Surrogate-model predictions

When the Hg$_{0.1875}$Mg$_{0.8125}$Se/AlAs$_{0.625}$N$_{0.375}$ interface on GaSb(001) is calculated with ML-HSE06+SOC (remark: this method failed a lab check), the CBO (AlAs$_{0.625}$N$_{0.375}$ − Hg$_{0.1875}$Mg$_{0.8125}$Se) is 0.08 eV. We ran ML-HSE06+SOC on InAs0.9375Sb0.0625/AlAs0.4375Sb0.5625 on In0.25Al0.75As(001) (remark: this method failed a lab check) and found that its CBO (AlAs$_{0.4375}$Sb$_{0.5625}$ − InAs$_{0.9375}$Sb$_{0.0625}$) is 0.92 eV. When the AlAs$_{0.125}$Sb$_{0.875}$/InAs$_{0.75}$Sb$_{0.25}$ interface on GaSb(001) is calculated with ML-HSE06+SOC (remark: this method failed a lab check), the CBO (InAs$_{0.75}$Sb$_{0.25}$ − AlAs$_{0.125}$Sb$_{0.875}$) is -1.30 eV. When the Si$_{0.25}$Ge$_{0.75}$/Al$_{0.125}$Ga$_{0.875}$As interface on Si(001) is calculated with ML-HSE06+SOC (remark: this method failed a lab check), the CBO (Al$_{0.125}$Ga$_{0.875}$As − Si$_{0.25}$Ge$_{0.75}$) is 0.11 eV. We ran ML-HSE06+SOC on the AlAs$_{0.25}$P$_{0.6875}$Sb$_{0.0625}$/In$_{0.4375}$Ga$_{0.5625}$P interface on GaAs(001) (remark: this method failed a lab check) and found that its CBO (In$_{0.4375}$Ga$_{0.5625}$P − AlAs$_{0.25}$P$_{0.6875}$Sb$_{0.0625}$) is 0.37 eV. We ran ML-HSE06+SOC on the Al$_{0.6875}$Ga$_{0.3125}$Sb/In$_{0.3125}$Al$_{0.125}$Ga$_{0.5625}$As$_{0.25}$Sb$_{0.75}$ interface on InAs(001) (remark: this method failed a lab check) and found that its CBO (In$_{0.3125}$Al$_{0.125}$Ga$_{0.5625}$As$_{0.25}$Sb$_{0.75}$ − Al$_{0.6875}$Ga$_{0.3125}$Sb) is -0.64 eV. We ran ML-HSE06+SOC on In0.6875Ga0.3125As/In0.25Al0.75As on GaAs(001) (remark: this method failed a lab check) and found that its CBO (In$_{0.25}$Al$_{0.75}$As − In$_{0.6875}$Ga$_{0.3125}$As) is 0.73 eV. We ran ML-HSE06+SOC on the In$_{0.8125}$Al$_{0.125}$Ga$_{0.0625}$As/Al$_{0.625}$Ga$_{0.375}$As$_{0.125}$Sb$_{0.875}$ interface on InP(001) (remark: this method failed a lab check) and found that its CBO (Al$_{0.625}$Ga$_{0.375}$As$_{0.125}$Sb$_{0.875}$ − In$_{0.8125}$Al$_{0.125}$Ga$_{0.0625}$As) is 0.94 eV. We ran ML-HSE06+SOC on the GaSb/In$_{0.5}$Al$_{0.5}$As interface on GaSb(001) (remark: this method failed a lab check) and found that its CBO (In$_{0.5}$Al$_{0.5}$As − GaSb) is -0.31 eV. When Al0.4375Ga0.5625Sb/In0.1875Ga0.8125Sb on ZnTe(001) is calculated with ML-HSE06+SOC (remark: this method failed a lab check), the CBO (In$_{0.1875}$Ga$_{0.8125}$Sb − Al$_{0.4375}$Ga$_{0.5625}$Sb) is -0.43 eV. We ran ML-HSE06+SOC on the GaAs$_{0.125}$P$_{0.875}$/MgS$_{0.875}$Te$_{0.125}$ interface on GaAs(001) (remark: this method failed a lab check) and found that its CBO (MgS$_{0.875}$Te$_{0.125}$ − GaAs$_{0.125}$P$_{0.875}$) is 0.38 eV. When the In$_{0.125}$Ga$_{0.875}$As$_{0.0625}$Sb$_{0.9375}$/GaAs$_{0.5625}$Sb$_{0.4375}$ interface on GaSb(110) is calculated with ML-HSE06+SOC (remark: this method failed a lab check), the CBO (GaAs$_{0.5625}$Sb$_{0.4375}$ − In$_{0.125}$Ga$_{0.875}$As$_{0.0625}$Sb$_{0.9375}$) is -0.55 eV. We ran ML-HSE06+SOC on Ge/AlAs0.375Sb0.625 on Si0.25Ge0.75(001) (remark: this method failed a lab check) and found that its CBO (AlAs$_{0.375}$Sb$_{0.625}$ − Ge) is -0.18 eV. We ran ML-HSE06+SOC on the In$_{0.5}$Ga$_{0.5}$As/Al$_{0.1875}$Ga$_{0.8125}$As interface on InAs(001) (remark: this method failed a lab check) and found that its CBO (Al$_{0.1875}$Ga$_{0.8125}$As − In$_{0.5}$Ga$_{0.5}$As) is 0.29 eV. When GaAs/GaP0.5625Sb0.4375 on GaAs(110) is calculated with ML-HSE06+SOC (remark: this method failed a lab check), the CBO (GaP$_{0.5625}$Sb$_{0.4375}$ − GaAs) is 0.22 eV. When In0.1875Al0.8125As0.5625P0.4375/GaAs0.9375Sb0.0625 on Ge(110) is calculated with ML-HSE06+SOC (remark: this method failed a lab check), the CBO (GaAs$_{0.9375}$Sb$_{0.0625}$ − In$_{0.1875}$Al$_{0.8125}$As$_{0.5625}$P$_{0.4375}$) is -0.09 eV.